Estimates, from a fitted model

For each compound: ML-estimated fundamental gap [eV]; ML-estimated thermal conductivity [W/(cm K)]; ML-estimated highest phonon frequency [cm⁻¹]; ML-estimated static dielectric constant
SrRu0.25Hf0.75S3: 1.19, 0.009, 415, 27.5
W5V2Rb6O23: 2.72, 0.010, 1053, 12.0
Al5KSe8: 3.21, 0.013, 439, 9.3
PdSnCs2I6: 0.97, 0.0036, 173, 11.1
AgAl0.25Ga0.75S2: 2.83, 0.0071, 438, 8.4
Cs2Te4.25S0.75: 1.04, 0.0047, 272, 13.0
Fm-3m HfRb2Cl6: 5.26, 0.009, 326, 7.2
BaCu2Sn0.85Ge0.15Se4: 1.61, 0.0075, 264, 12.2
Bi2SrO4: 3.06, 0.018, 640, 18.2
Ba2ZnCrO6: 1.74, 0.021, 800, 20.2
Al0.05Ga1.95NiSe3.5: 1.25, 0.028, 325, 11.9
TiN0.1O1.9: 2.92, 0.041, 857, 52
Rb2HgSe2H4O2: 2.33, 0.0077, 2273, 8.9
Dy2Se3: 1.82, 0.015, 210, 18.2
Pbam Co2CeO4: 1.77, 0.035, 652, 17.5
Pr0.04Ca0.96MnO3: 1.46, 0.031, 729, 39.3